# Learned estimates of DFT results for real and hypothetical materials (not simulated directly)

When Rh2InGa2 in P4/mbm is calculated with ML-r2SCAN, the estimated VBM–CBM gap is 0.00 eV.
We ran ML-r2SCAN on cesium rubidium oxide (Cs2Rb4O) in I4_1/acd, no. 142 and found that its estimated VBM–CBM gap is 0.00 eV.
When InTa3N6 in Cmcm is calculated with ML-r2SCAN, the estimated VBM–CBM gap is 0.97 eV.
When intermetallic Hf3FeBe4 in Pmmm, no. 47 is calculated with ML-r2SCAN, the estimated VBM–CBM gap is 0.00 eV.
When La17Sc6CrO36 in P1 is calculated with ML-r2SCAN, the estimated VBM–CBM gap is 2.88 eV.
We ran ML-r2SCAN on Sr4La2Cu6Sn2Rh in Fdd2 and found that its estimated VBM–CBM gap is 0.00 eV.
When Sc4Cu3Al in P4/mmm is calculated with ML-r2SCAN, the estimated VBM–CBM gap is 0.00 eV.
We ran ML-r2SCAN on Cu3Sn3Ge7Ir2Ru4 in Pnma, no. 62 and found that its estimated VBM–CBM gap is 0.00 eV.